zinc-blende ZnO, substitutional Al impurity at the Zn site by ML-HSE06 (remark: further charges may be stable) -> (0/+1) CTL above the VBM 2.38 eV
MgS0.5625Se0.3125Te0.125/InP on InP(001) by ML-HSE06 with spin–orbit coupling (remark: this method failed a lab check) -> valence band offset E_v(MgS0.5625Se0.3125Te0.125) − E_v(InP) -0.96 eV
amorphous In38Sn30Zn20Al12 oxide by ML-r2SCAN (remark: a learned potential made the glass) -> static relative permittivity 14.6
CeCo9Ge4 (I4/mcm) by ML-r2SCAN -> enthalpy of formation -0.19 eV/atom
amorphous SiO2/HfO2 stack with an oxide layer whose cations are 75% phosphorus and 25% rubidium by ML-r2SCAN (remark: a learned potential made the glass; this method failed a lab check; the HfO2 is largely crystalline) -> Vth change -0.977 V
non-crystalline GeTeSe (atomic ratio Ge:Te:Se = 37:13:50) by ML-r2SCAN with HSE06's shift (remark: a learned potential made the glass; this method failed a lab check) -> predicted Tauc optical gap 1.04 eV
Ni7Cu2 (P-31m), (0001) surface by ML-r2SCAN -> surface formation energy 1.93 J m-2
As6P6OsO20 (Pnnm) by ML-r2SCAN+rVV10 -> modulus of rigidity (G) 18.2 GPa
non-crystalline Sr20.6Al16.8Ti5.6O57 by ML-r2SCAN (remark: a learned potential made the glass) -> formation energy -3.18 eV/atom
V3Ta2S8 (C2/m) by ML-r2SCAN+rVV10 -> K_0 74 GPa
amorphous As39Se61 by an ML model of a learned potential -> density ρ 4.23 g/cc
MnSi (P2_13), neutral vacant Mn site, Mn-rich by ML-r2SCAN -> energy of formation 1.83 eV
BiCo (P-6m2) by ML-PBEsol -> K_0 102 GPa
SrCF (C2/m), substitutional Te impurity at the F site, in the growth that favours it most by ML-r2SCAN with HSE06 band edges (remark: further charges may be stable) -> defect formation energy at mid-gap 3.57 eV
Ba3SrSb2O9 (Pnnm) by ML-r2SCAN -> electron effective mass m* 0.44 m_e
Ta3AlN6 (R-3) by ML-r2SCAN -> static ε_r 51.4
(001)-oriented CoNi3 surface (C2/m) by ML-r2SCAN -> work function 4.54 eV
amorphous Zn43H28O29 at 2.187 g/cm³ by ML-r2SCAN (remark: a learned potential made the glass) -> static relative permittivity 11.2
(01-13)-oriented CuNa2F6 surface (P-3), from the bulk band edges by ML-HSE06 -> VBM depth below vacuum 10.02 eV
amorphous Ge34Ga17Te49 by ML-r2SCAN+rVV10 (remark: a learned potential made the glass) -> Young's modulus 32.8 GPa
BiOBr monolayer supported on Td-MoTe2 by ML-r2SCAN+rVV10 with HSE06 band edges (remark: this method failed a lab check) -> electron injection barrier -0.11 eV
Ti(0001) contact on Ba2TiO4(001) by ML-r2SCAN+rVV10 with HSE06 band edges (remark: this method failed a lab check) -> electron injection barrier 1.52 eV
Y3Hf/a-HfO2 stack by ML-r2SCAN (remark: a learned potential made the glass; this method failed a lab check) -> effective work function (EWF) 3.31 eV
CuGe4N2H4Cl2 (C2/m), at 300 K by ML-r2SCAN+rVV10 -> lattice thermal conductivity κ_pure of isotopically pure material 2.23 W/(m·K)
F-43m YPtSb(110) on I41md NbP(101), fit 3 by ML-r2SCAN+rVV10 (remark: this method failed a lab check) -> work of separation (WoS) 2.34 J m-2
VKO3 (Cm) by ML-r2SCANh -> optical permittivity ε_opt 3.15
(010)-oriented In2ZnY2 surface (Amm2) by ML-r2SCAN -> work function 3.91 eV
Ba2SrAs2O8 (P-1) by ML-r2SCAN -> K_0 62 GPa
non-crystalline AsSbSe (atomic ratio As:Sb:Se = 30:18:52) by ML-r2SCAN+D3 (remark: a learned potential made the glass) -> formation energy -0.06 eV/atom
Pd2B on top of Si(110), with segregated Ge by ML-r2SCAN -> γ_int 0.15 J m-2
Fe5Si3 on top of diamond(110) by ML-r2SCAN with HSE06 band edges (remark: this method failed a lab check) -> electron injection barrier 4.31 eV
non-crystalline SiO (atomic ratio Si:O = 93:7, mass density 2.352 g cm⁻³) by ML-r2SCAN+rVV10 (remark: a learned potential made the glass) -> Young's modulus 115 GPa